Estimates, from a fitted model

# ML-estimated bulk modulus [GPa]; ML-estimated Debye temperature [K]; ML-estimated thermal conductivity [W/(m K)]; ML-estimated formation energy [eV/atom]
ScDyAs2O8: 150, 485, 6.8, -2.64
NiI0.05F1.95: 110, 437, 6.8, -2.23
Al2.01SiO4.43F1.54H0.46: 150, 811, 6.8, -3.34
Co2Hf3O8 (cobalt hafnium oxide): 170, 435, 3.58, -2.99
SnZnLiSrP3: 53, 336, 1.92, -0.67
FeCl3O9: 23, 266, 2.47, -0.30
Al2Be3Ge6O18: 150, 602, 7.6, -2.46
KCr(CO3)2: 55, 455, 3.22, -1.91
Au0.36Pd0.64Sn2 intermetallic: 90, 180, 22.1, -0.36
BaCo2(IS4)2·Na2S: 22, 206, 0.97, -0.81
CeYSe3 (cerium yttrium selenide): 71, 240, 1.01, -2.16
VNbMnZrB2: 190, 555, 23.0, -0.59
YbRu4Sb12 (ytterbium ruthenium antimonide): 100, 256, 1.96, -0.33
Ta2Nd2Br2O7 (space group No. 12): 100, 320, 1.83, -3.22
Rb0.85Cs0.15N3 (rubidium cesium nitride): 18, 214, 1.36, -0.02
GaBrO: 29, 230, 4.62, -1.71
VRb6KP3S11: 19, 189, 0.72, -1.16
SrMn1.85Ni0.15As2 (strontium manganese nickel arsenide): 49, 269, 3.53, -0.77
Mo3Sb6.4Te0.6: 110, 284, 3.78, -0.13
PPdTi: 170, 374, 5.5, -1.00
Ti0.18V0.82 intermetallic: 150, 353, 15.7, -0.04
ZnEu1.95Sr0.05PtO5: 160, 336, 4.01, -2.40
NdCdO3 (neodymium cadmium oxide): 130, 345, 2.89, -2.52
CsEuFe4Sb4 (cesium europium iron antimonide): 39, 206, 1.68, -0.34
Ca2Er0.013F (calcium erbium fluoride): 37, 340, 24.0, -2.05
GeSe0.92O0.08: 34, 218, 1.22, -0.32
Ba2SiTe4: 24, 143, 0.69, -1.26
Ta3Ge (tantalum germanide): 200, 257, 11.6, -0.24
Ti2Te3WO13: 56, 343, 1.28, -2.00
Re0.12Mo0.88B2 (rhenium molybdenum boride): 300, 747, 42.5, -0.41
RbFe4Sb12: 80, 276, 1.86, -0.13
NiAl2H8: 34, 531, 9.8, -0.02